# Properties predicted by machine learning for known or invented materials (not first-principles results)

* Sr$_{14}$Sc$_8$VO$_{31}$ [Pbca]: ML-r2SCAN+U maximum ω$_{LO}$(Γ) 763 cm⁻¹
* Cs$_2$CuF$_6$ [Immm]: ML-r2SCAN+U maximum ω$_{LO}$(Γ) 645 cm⁻¹
* Nb$_2$V$_3$AgO$_{11}$ [P1]: ML-r2SCAN+U maximum ω$_{LO}$(Γ) 906 cm⁻¹
* KNdS$_2$ [P4/mnc]: ML-r2SCAN+rVV10 maximum ω$_{LO}$(Γ) 307 cm⁻¹
* HNaEuTaO5 [P4/nmm]: ML-r²SCAN maximum ω$_{LO}$(Γ) 3292 cm⁻¹
* RbH$_2$PO$_4$ [P2$_1$]: ML-r²SCAN maximum ω$_{LO}$(Γ) 3009 cm⁻¹
* Nd$_3$WO$_6$(BiO$_3$) [P6$_3$]: ML-r²SCAN maximum ω$_{LO}$(Γ) 817 cm⁻¹
* Mg$_3$GaN$_3$ [Cmcm]: ML-r²SCAN maximum ω$_{LO}$(Γ) 752 cm⁻¹
* SrIn3GeB3O12 [R3m]: ML-r²SCAN maximum ω$_{LO}$(Γ) 1357 cm⁻¹
* Ba$_2$(CN$_2$)F$_2$ [P$\bar{3}$m1]: ML-r²SCAN maximum ω$_{LO}$(Γ) 2192 cm⁻¹
* SrY2Te4 [P2/m]: ML-r2SCAN+rVV10 maximum ω$_{LO}$(Γ) 202 cm⁻¹
* Sr3Hf2O7 [I4/mmm]: ML-r²SCAN maximum ω$_{LO}$(Γ) 785 cm⁻¹
* K$_6$MnO$_4$ [P6$_3$mc]: ML-r2SCAN+U maximum ω$_{LO}$(Γ) 465 cm⁻¹
* Rb$_3$Zn$_2$In$_5$P$_{10}$ [P1]: ML-r2SCAN+rVV10 maximum ω$_{LO}$(Γ) 402 cm⁻¹
* GaGeCN [F-43m]: ML-r²SCAN maximum ω$_{LO}$(Γ) 817 cm⁻¹
* Ga$_2$SnPo [I$\bar{4}$2d]: ML-r2SCAN+rVV10 maximum ω$_{LO}$(Γ) 226 cm⁻¹
* PrNdNi$_6$F$_{22}$ [C2]: ML-r2SCAN+rVV10 maximum ω$_{LO}$(Γ) 653 cm⁻¹
* CsH$_2$VO$_4$ [P2$_1$]: ML-r²SCAN maximum ω$_{LO}$(Γ) 2980 cm⁻¹
* CuCoF$_3$ [P2$_1$/m]: ML-r2SCAN+U maximum ω$_{LO}$(Γ) 526 cm⁻¹
* MgZr2O5 [Cmcm]: ML-r²SCAN maximum ω$_{LO}$(Γ) 817 cm⁻¹
* LiGaTeO$_4$ [P2$_1$2$_1$2$_1$]: ML-r2SCAN+U maximum ω$_{LO}$(Γ) 824 cm⁻¹
* K4Re2OF10 [I4/mmm]: ML-r2SCAN+rVV10 maximum ω$_{LO}$(Γ) 874 cm⁻¹
* Lu2LiInF6 [C2/m]: ML-r2SCAN+U maximum ω$_{LO}$(Γ) 500 cm⁻¹
* CoCN2 [R-3m]: ML-r²SCAN maximum ω$_{LO}$(Γ) 2163 cm⁻¹
* Na$_2$ZnV$_4$O$_{12}$ [P4/nbm]: ML-r²SCAN maximum ω$_{LO}$(Γ) 1036 cm⁻¹
* AgZn2BS4 [P21]: ML-r²SCAN maximum ω$_{LO}$(Γ) 668 cm⁻¹
* C$_3$S$_4$N$_3$O$_4$ [P$\bar{1}$]: ML-r2SCAN+U maximum ω$_{LO}$(Γ) 1695 cm⁻¹
* BaMgMoF$_7$ [P2$_1$/c]: ML-r2SCAN+U maximum ω$_{LO}$(Γ) 605 cm⁻¹
* KMo(C$_2$O$_4$)F [P2$_1$/c]: ML-r2SCAN+rVV10 maximum ω$_{LO}$(Γ) 1636 cm⁻¹
* CuCrP$_2$S$_6$ [P2$_1$/c]: ML-r2SCAN+rVV10 maximum ω$_{LO}$(Γ) 609 cm⁻¹
* Sr$_3$Si$_2$B$_6$O$_{16}$ [P$\bar{1}$]: ML-r²SCAN maximum ω$_{LO}$(Γ) 1443 cm⁻¹
* YHoBi$_2$O$_6$ [Pnma]: ML-r²SCAN maximum ω$_{LO}$(Γ) 629 cm⁻¹